Properties predicted by machine learning for materials that may not exist (not calculations)

Calculations on Nb5Tc3O23 [P63, No. 173] with ML-DFT (r2SCAN) yield an enthalpy of formation of -2.21 eV atom⁻¹.